Machine-learning estimates, not calculations

Crystal	Symmetry	Case	Functional	Result
baddeleyite-type HfO₂	-	Cd_Hf-Feᵢ pair	ML-estimated HSE06 hybrid DFT	E_b (positive means attraction) for neutral defects 5.39 eV
C	Fd3̄m	Mg_C-Niᵢ pair	ML-HSE06 hybrid DFT	E_b (positive means attraction) for neutral defects 4.33 eV
monoclinic Ga₂O₃	-	S_O-Ta_Ga pair	ML-HSE06 hybrid DFT	E_b (positive means attraction) for (S_O–Ta_Ga) (q = 0) from S_O (q = 0) + Ta_Ga (q = 0) -0.06 eV
α-GaN	-	O_N-Gaᵢ pair	ML-estimated HSE06 hybrid DFT	E_b (positive means attraction) for Fermi energy at the valence band edge -1.9 eV
wurtzite OZn	-	Re_Zn-Ta_Zn pair	ML-estimated HSE06 hybrid DFT	E_b (positive means attraction) for (Re_Zn–Ta_Zn) (q = +6) from Re_Zn (q = +3) + Ta_Zn (q = +3) -2.99 eV
c-Si	-	S_Si-Mnᵢ pair	ML-predicted HSE06 hybrid DFT	E_b (positive means attraction) for Fermi energy at mid-gap 1.23 eV
rutile GeO₂	P4₂/mnm	Ga_Ge-Liᵢ pair	ML-HSE06 hybrid DFT	E_b (positive means attraction) for neutral defects 4.04 eV
4H-CSi	-	C_Si-Sb_C pair	surrogate HSE06 hybrid DFT	E_b (positive means attraction) for (C_Si–Sb_C) (q = +2) from C_Si (q = 0) + Sb_C (q = +2) 1.88 eV
beta-N₄Si₃	-	Ga_N-S_N pair	ML-estimated HSE06 hybrid DFT	E_b (positive means attraction) for (Ga_N–S_N) (q = +1) from Ga_N (q = 0) + S_N (q = +1) 0.48 eV
anatase O₂Ti	I4₁/amd	Cl_O-P_Ti pair	ML-predicted HSE06 hybrid DFT	E_b (positive means attraction) for neutral defects 0.64 eV
zincblende AsGa	-	C_As-F_As pair	surrogate HSE06 hybrid DFT	E_b (positive means attraction) for neutral defects 1.18 eV
α-quartz SiO2	P3221	Li on Si's site next to Li on Si's site	ML-estimated HSE06 hybrid DFT	E_b (positive means attraction) for Fermi energy at the valence band edge 2.28 eV